ML-r²SCAN+rVV10 gives Pr5CoBi2 (Pbam) a σ_abs/V for a small spherical nanoparticle in water at λ = 400–700 nm of 14.3 μm²/μm³.
ML-r2SCAN predicts that LaTa2Al4 (I4/mmm) has a σ_abs/V for a small spherical nanoparticle in water at λ = 400–700 nm of 13.1 μm²/μm³.
ML-r2SCAN predicts that Li2MnSn (F-43m) has a σ_abs/V for a small spherical nanoparticle in water at λ = 400–700 nm of 13.2 μm²/μm³.
ML-r2SCAN predicts that Mg3Y13 (Amm2) has a σ_abs/V for a small spherical nanoparticle in water at λ = 400–700 nm of 22.5 μm²/μm³.
ML-r2SCAN gives Mg4RhCu3 (I4/mmm) a σ_abs/V for a small spherical nanoparticle in water at λ = 400–700 nm of 21.1 μm²/μm³.
ML-r2SCAN gives Zr2Ac6Al (R-3m) a σ_abs/V for a small spherical nanoparticle in water at λ = 400–700 nm of 14.4 μm²/μm³.
ML-r2SCAN gives SrMg (C2/m) a σ_abs/V for a small spherical nanoparticle in water at λ = 400–700 nm of 39.3 μm²/μm³.
ML-r2SCAN predicts that Ba3PdAg2 (Pnma) has a σ_abs/V for a small spherical nanoparticle in water at λ = 400–700 nm of 31.7 μm²/μm³.